| Formula | Symmetry | Method | Predicted band gap Eg [eV] |
|---|---|---|---|
| TaCoB3 | Cmcm, orthorhombic | ML-r2SCAN | 0.00 |